Machine-learning estimates for known or invented materials (not simulated directly).

a-Ge–As–S (11 at.% Ge, 25 at.% As and 64 at.% S) by ML-r²SCAN (remark: a learned potential made the glass) => dielectric constant κ (static) 7.31
AuPb2 on Ge(110) by ML-r²SCAN with HSE06 band edges (remark: this method failed a lab check) => electron injection barrier 0.68 eV
Cl4FH3Rb8 [R-3m] by ML-r²SCAN+U and HSE06 => ε_∞ 2.31
amorphous indium titanium tungsten oxide (Ti/(In+Ti+W) = 0.4, W/(In+Ti+W) = 0.1) by ML-r²SCAN+rVV10 (remark: a learned potential made the glass) => E-modulus 103 GPa
CuLi2PSe4 [P1] by ML-r²SCANh => static dielectric constant ε_0 8.0
Pd2Zn3Zr2 [C2/m] by ML-r²SCAN => intraband plasma frequency 3.70 eV
Ca2MgN2 [P21/c], Ga_{Mg} defect by ML-r²SCAN with HSE06 band edges (remark: further charges may be stable) => E(0/1-) - E_VBM 2.51 eV
a-HfO2–crystalline HfN interface by ML-r²SCAN (remark: a learned potential made the glass) => rigid work of separation 2.78 J/m2
LaInO3(010) with a Bi(0001) overlayer by ML-r²SCAN+rVV10 (remark: this method failed a lab check) => work of separation W_sep 1.33 J/m2
Sn/InAs(100) by ML-r²SCAN => interfacial energy 0.34 J/m2
AgAu2Nb6Ta6 [I4/mmm] by ML-r²SCAN => E_f -0.04 eV/atom
KNaSn2Cl6 [R3] by ML-r²SCAN+rVV10 => E_f -1.59 eV/atom